All results below come from a machine-learned surrogate that estimates what the named method would give; none is a calculation or measurement. Some random noise has been added.

If you need the interstitial trapping energy (energy before capture minus energy after, neutral charge states throughout) for the vacancy-centred Sb4V cluster in silicon-I after capturing a single manganese interstitial, surrogate HSE gives 1.2 eV.
As for the Be_{Ti}-Niᵢ associate in rutile titanium dioxide, the binding energy of the complex (energy cost of separating the pair) for neutral defects with surrogate HSE comes out at 4.8 eV.
Surrogate HSE puts the E_bind for neutral defects (energy released on pairing) for the titanium–gallium complex (Ti_i–Ga_C) in cubic diamond (C) at about 5.8 eV.
The value we adopt for the surrogate r²SCAN segregation energy per dopant atom of tellurium on the Si sublattice at the plane of contact between Sb and Si(001) (remark: an idealized interface) is about -1.1 eV.
Based on surrogate r2SCAN+rVV10, the relaxed separation work (lower of the values for leaving the impurity on the film or on the substrate) for Zn(0001) bonded to Ti-terminated Ti5Si3(10-11) (Mn5Si3 type) with carbon impurities at 4.1e14 cm⁻² in between (remark: this method has passed no lab check, and failed one on pairs that react) is estimated at about 1.9 J/m^2.
Checked the surrogate HSE E<sub>b</sub> (neutral pair from neutral constituents, isolated defects minus complex) for the Zn–Zn complex (Zn<sub>i</sub>–Zn<sub>i</sub>) in CuAu-type In<sub>0.5</sub>Ga<sub>0.5</sub>As (modeled as an ordered alloy) and got 0.8 eV.
Within surrogate r2SCAN+rVV10, the relaxed separation work for Rh(001) deposited over oxygen at an areal density of 10.4 nm^-2 on HfO2(101) (tetragonal zirconia structure) (remark: this method failed a lab check: a work of adhesion's change between two substrates) comes to 1.36 J/m^2.
Question: For a single ruthenium interstitial attached to a complex of one vacancy and two Al on adjoining lattice sites in elemental silicon (Si), what is the neutral-interstitial binding energy in surrogate HSE? Answer: 2.62 eV.
The entry for N on O's site next to interstitial Pd in cubic Y2O3 (Ia-3) records the surrogate HSE pairing energy for neutral pair from neutral constituents (energy released on pairing) as 3.8 eV.
